ML estimates.

At the ML-HSE06 level, Ba2 La3 Se8 Y1 (P2_1/c) shows a predicted energy band gap of 2.20 eV.
According to ML-r2SCAN+rVV10, glassy HfO2-La2O3-Ta2O5-SiO2 (16.8 mol% La2O3, 7.5 mol% Ta2O5 and 5 mol% SiO2, balance HfO2) (remark: a learned potential made the glass) has an E of 114 GPa.
At the ML-r²SCAN level, glassy BaO-doped Al2O3 (9.5 mol% BaO) (remark: a learned potential made the glass) shows a DC dielectric constant of 8.8.
At the ML-r²SCAN level, Ba1 Cl1 O2 Sb1 (Cmcm) shows an electron band mass of 0.81 mₑ.
According to ML-r2SCAN+U, Ni2 O8 Pt1 U1 (Cmmm) has a plasma energy ħω_p of 1.21 eV.
According to ML-r²SCAN, Mg4 O14 Te4 (P-1) has an effective mass of holes of 4.7 mₑ.
At the ML-r²SCAN level, the (121) surface of CaMg4 (Immm) shows a γ_surf of 0.70 J/m2.
At the ML-r2SCAN+rVV10 with HSE06 band edges level, K on Ba's site in BaMg2Sb2 (P-3m1) (in the growth that favours it most) (remark: further charges may be stable) shows a formation energy with the Fermi level at midgap of -0.12 eV.
At the ML-r²SCAN level, a dilute Pd solute in fcc Ga shows a solution energy relative to the elemental solute of -0.92 eV.
At the ML-HSE06 with spin-orbit coupling level, Sr2PbSb2O8 (R-3m) shows a predicted energy band gap of 4.00 eV.
At the ML-r²SCAN level, amorphous Ga19Ge10Se53Sb18 (remark: a learned potential made the glass) shows a DC dielectric constant of 18.5.
At the ML-r²SCAN level, a crystalline AuTi gate electrode on a-ZrO2 (remark: a learned potential made the glass) shows a work of adhesion W_ad for rigid separation of 3.39 J/m2.
At the ML-r2SCAN+rVV10 level, the hexagonal PbI2 (0001) [4H polytype]/hexagonal SrCuAs (10-10) interface (remark: this method failed a lab check) shows a work of separation of 0.35 J/m2.
At the ML-r2SCAN with HSE06 band edges level, K on Ba's site in BaLi12Sn3P8 (Cm) (in the growth that favours it most) (remark: further charges may be stable) shows a formation energy with the Fermi level at midgap of 0.09 eV.
According to ML-r2SCAN+U, a neutral O vacancy in O4 S1 Si1 Sr3 (P1) (under oxygen-rich conditions) has a formation energy of 6.16 eV.
At the ML-r²SCAN level, the a-SiO2/a-HfO2 heterostructure with a ternary oxide interlayer of 50 cation% Li and 50 cation% W (remark: a learned potential made the glass; this method failed a lab check; the HfO2 is largely crystalline) shows a threshold voltage shift of -0.651 V.
According to ML-DD-RSH-CAM, a S-on-Cs antisite in Cs1 Cu1 Pu2 S4 (Cmcm) (remark: further charges may be stable) has a (1+/0) donor level above the valence band of 0.46 eV.
According to ML-RPBE, the (110) Au5 F20 Li1 Na1 Rh5 surface (Cm) has a DFT (RPBE) adsorption energy for O* of 1.84 eV.
At the ML-r2SCAN+rVV10 level, F5 Ni1 Rh1 (C2/c) shows an effective mass of holes of 5.9 mₑ.
At the ML-HSEsol level, Fe2 Ga4 O15 Si3 (P2_1/m) shows a predicted energy band gap of 4.10 eV.
At the ML-r2SCAN+rVV10 with HSE06 band edges level, W (100) [Im-3m]/orthorhombic Si2N2O (110), fit 2 (remark: this method failed a lab check) shows a Schottky barrier Φ_n of 3.39 eV.
According to ML-HSE06, Ag2 Ca1 Mg1 Se6 Sm2 (Cmcm) (remark: 4f levels left out) has a predicted energy band gap of 2.04 eV.
At the ML-r²SCAN level, the (201) surface of IrPd2 (Pnma) shows a γ_surf of 1.88 J/m2.
At the ML-r²SCAN level, barium in iridium at 400 K shows a grain-boundary segregation free energy ΔG_seg of -2.67 eV.